Within ML-r2SCAN+rVV10 with HSE06 band edges, Ni(001) on LaInO₃(001) (orthorhombic perovskite structure) is found to have an electron Schottky barrier of 1.45 eV.

Within ML-r2SCAN, Cr₃MnAl₂ intermetallic in P4mm, tetragonal is found to have a bulk modulus B_0 of 97 GPa.

a-P₀.₅₅Si₀.₃₆Y₀.₀₉O₂.₂₃ was studied in ML-r2SCAN (remark: a learned potential made the glass), where its zero-frequency dielectric constant equals 4.99.

SrB₂O₄ in R3̄m, rhombohedral was studied in ML-r2SCAN+U and HSE06, where its low-frequency dielectric constant equals 6.35.

amorphous Si76Ti24 oxynitride with 33% N was studied in ML-r2SCAN (remark: a learned potential made the glass), where its predicted bandgap with tail states equals 1.96 eV.

Within ML-r2SCAN+rVV10, Ag2InAlSe4 in I-4 (remark: without LO-TO splitting) is found to have a highest optical phonon frequency at Γ of 355 1/cm.

Ba4RhVO8 in Cmmm was studied in ML-r2SCAN, where its low-frequency dielectric constant equals 28.6.

Within ML-r2SCAN with HSE06 band edges, a Bi atom occupying a Mg lattice site in magnesium silicide Mg₂Si in Fm3̄m, cubic (defect formation energy minimized over growth conditions) (remark: further charges may be stable) is found to have a formation energy (E_F = E_g/2) of 1.43 eV.